Machine-learned estimates follow: all values approximate what the named method would give, and none is a calculation or measurement. Some random noise has been added.

ML-HSE06 | the 1NN complex of Cl on the O sublattice with the Hf_i defect in anatase TiO2 | binding energy (separated minus paired, all defects neutral) | about -0.3 eV
Here the pair binding strength (energy by which the neutral pair lies below its separate neutral constituents) for a defect pair in monoclinic ZrO2 with Te on the O sublattice next to interstitial Cl is given by ML-HSE06 as about 1.62 eV.
For reference, the ML-HSE06 defect-defect binding energy for Zn at a site normally held by Cd in the first coordination shell of Fe on the Cd sublattice in CdTe (F-43m) (remark: all defects neutral) is 0.3 eV.
The predicted binding energy (energy released when two neutral defects form a neutral pair) for Hf on the Al sublattice paired with an extra Pd atom between lattice sites at nearest-neighbour distance in θ-Al2O3, using ML-HSE06, is 1.60 eV.
The entry for one Te atom in place of a host O atom adjacent to one Mo atom in an interstitial position in anatase TiO2 records the ML-HSE06 pair stabilization energy (energy saved by combining two neutral defects into a neutral complex) as 0.4 eV.
For wurtzite AlN in which the V_N defect has captured the W interstitial (remark: all defects neutral), the pair binding energy at the ML-HSE06 level of theory is 3.6 eV.
Density functional theory with ML-HSE06 puts the binding energy (energy released when two neutral defects form a neutral pair) for O at an interstitial site adjacent to a single Cl atom replacing O in Al2O3 (C2/m) at 2.37 eV.
With the ML-HSE06 functional, the pair stabilization energy (energy saved by combining two neutral defects into a neutral complex) for the first-neighbour pair formed by the Zn_Sc substitutional defect and the P_O substitutional defect in Sc2O3 works out to 1.76 eV.
The short answer is that the ML-HSE06 binding energy (neutral pair relative to its separate neutral parts, positive if bound) for the W-on-Ti substitution adjacent to an interstitial Hf atom in anatase TiO2 is 2.00 eV.
ML-HSE06 defect-pair binding energy for Ti at an interstitial site adjacent to the Li_Y substitutional defect in Y2O3 (Ia-3) (remark: all defects neutral): about 8.5 eV.
We report the ML-HSE06 pair binding energy for bulk 2H-MoS2 with an interstitial S atom sitting right next to the Ti_Mo substitutional defect (remark: all defects neutral) as about 0.67 eV.
For interstitial Hf immediately neighbouring Pd at an interstitial site in MgO (Fm-3m), ML-HSE06 gives the binding energy (neutral pair relative to its separate neutral parts, positive if bound) as 3.3 eV.
If ML-HSE06 is used for a pair of adjacent defects in rhombohedral LaAlO3 comprising the Nb-on-Al substitution and the Ta_La substitutional defect, the resulting complex binding energy (sum of the two neutral formation energies minus that of the neutral pair) is 0.2 eV.
Applied to the Au-on-Si substitution and the F interstitial side by side in hafnon, HfSiO4, ML-HSE06 gives the pair stabilization energy (energy saved by combining two neutral defects into a neutral complex) as 1.65 eV.
In this work, the defect-pair binding energy (all species neutral, positive for attraction) for a complex of a single Pd interstitial and the Sr_Ca substitutional defect at nearest-neighbour separation in fluorite CaF2 at the ML-HSE06 level is 1.2 eV.
